Surrogate-model predictions

Q: What does ML-r2SCAN+rVV10 give for a Pt2Ge3 (201)/SiO2 (001) (I-42d) junction (remark: this method failed a lab check: work of separation)?
A: The work of separation is 1.53 J/m².

Q: What does ML-r2SCAN+rVV10 give for P-62m Pt2Ge(10-10) on P21 Te2O5(10-1) (remark: this method failed a lab check: work of separation)?
A: The work of separation is 1.27 J/m².

Task: estimate the ML-r2SCAN+rVV10 result for a TaBO4 (110)/CaGa4O7 (100) junction.
Answer: work of separation 1.78 J/m²

Q: What does ML-r2SCAN+rVV10 give for a CuSe2 (010)/Cu2O (110) junction (remark: this method failed a lab check: work of separation)?
A: The work of separation is 1.23 J/m².

Task: estimate the ML-r2SCAN+rVV10 result for P-3m1 Ag2F(10-10) on P-421c Pd4S(110).
Answer: work of separation 2.01 J/m²

Q: What does ML-r2SCAN+rVV10 give for a fcc Co (100)/DyCl3 (021) junction (remark: this method failed a lab check: work of separation)?
A: The work of separation is 0.78 J/m².

Task: estimate the ML-r2SCAN+rVV10 result for a PtGe (001)/ZnIn2Se4 (100) junction (remark: this method failed a lab check: work of separation).
Answer: work of separation 0.82 J/m²

Q: What does ML-r2SCAN+rVV10 give for I4/m Ti4O5(001) on Im-3m Mo(100)?
A: The work of separation is 3.42 J/m².

Task: estimate the ML-r2SCAN+rVV10 result for the Co (0001)/NbSi2 (11−21) interface (remark: this method has passed no lab check, and failed one on pairs that react).
Answer: work of separation 4.14 J/m²

Q: What does ML-r2SCAN+rVV10 give for a hexagonal La (0001)/Co2AlSi2 (01-11) junction?
A: The work of separation is 2.74 J/m².

Task: estimate the ML-r2SCAN+rVV10 result for Cmmm Ta5B6(010) on Fm-3m ScS(100).
Answer: work of separation 2.52 J/m²

Q: What does ML-r2SCAN+rVV10 give for Fm-3m SrS(100) on Pnma GaO2H(100)?
A: The work of separation is 0.56 J/m².

Task: estimate the ML-r2SCAN+rVV10 result for a HoHg (100)/YGa2 (0001) junction.
Answer: work of separation 2.82 J/m²

Task: estimate the ML-r2SCAN+rVV10 result for a LaGa2 (10-12)/BiSe2 (100) junction (remark: this method failed a lab check: work of separation).
Answer: work of separation 2.47 J/m²

Q: What does ML-r2SCAN+rVV10 give for an YbIn (100)/Ga2AsP (100) [zincblende (110)] junction (remark: this method failed a lab check: work of separation)?
A: The work of separation is 1.79 J/m².

Task: estimate the ML-r2SCAN+rVV10 result for the NiAl (110)/PdSi (111) interface (remark: this method has passed no lab check, and failed one on pairs that react).
Answer: work of separation 2.49 J/m²